Estimates, from a fitted model

Columns: ML-estimated shear modulus [GPa]; ML-estimated formation enthalpy [eV/atom]; ML-estimated linear thermal expansion coefficient [10⁻⁶/K]; ML-estimated bulk modulus K [GPa]; ML-estimated room-temperature thermal conductivity [W/(m K)]
Be6Ge3Bi2O15 59 -2.30 6.8 110 3.1
Hf0.8439Zr0.0261SbPd 38.6 -0.76 11.5 120 3.3
Ba3Dy2Ga6SeO14 43.2 -2.76 8.7 100 2.0
cubic Sc0.7Zr0.3F3.5 (Pm-3m) 46.6 -4.13 0.1 71 5.3
Sr2Ba2As2O 27.4 -1.79 16.2 46 0.9
Co3Sb 54 -0.04 14.7 130 13
rhombohedral Nb1.07S1.96Se0.04 (R3m) 33.4 -1.20 11.0 60 5.1
Sr3CeMnCrO8 69 -3.00 10.5 130 2.0
Pr3TiMnNbCd3 28.4 -0.20 12.9 63 3.8
Mg0.03Ti0.97Ni 37.8 -0.32 11.3 140 15
CoMn3 85 -0.13 13.6 120 17
CoSi0.9W0.1F6 31.3 -2.94 19.1 29 3.1
VCo2B3 165 -0.53 8.4 270 25
hexagonal Tm0.9Tb0.1 (P63/mmc) 28.8 -0.10 11.9 45 9
Na6Sm4Se3S6 24.1 -1.90 18.1 40 1.8
CuPdO3 50 -0.55 8.4 140 8
cubic Zr0.95Sc0.05N0.935 (Fm-3m) 159 -1.94 8.0 230 60
Mn0.908Cd0.092 64 0.01 17.8 110 8
AlMo2 112 -0.20 7.5 210 25
Cs0.4Li0.6B5.67 118 -0.20 9.3 130 32
Pnma LaBa3As3 22.1 -1.41 14.6 40 0.79
Ni4Sb6.9Sn5.1 42.3 -0.22 13.3 80 25
Ca0.75Cd0.25F2 39.9 -3.78 19.1 90 3.0
Pt4N 66 0.25 6.9 250 21
Mn0.98Ni0.02 73 -0.07 21.4 130 5.7
Ag3ErS3O12 18.9 -1.62 14.9 58 0.9
Sc0.95Y0.05Al3 69 -0.48 15.5 90 90
TiVSb 51 -0.42 11.6 110 5.9
Hf0.4Zr0.6C0.967 176 -1.09 7.0 230 33
Na4SnF8 20.4 -2.93 28.1 39 2.3
LiCuAsO4 41.3 -1.57 11.0 71 3.8
Tl0.98Al0.02 5.3 0.00 31.0 32 38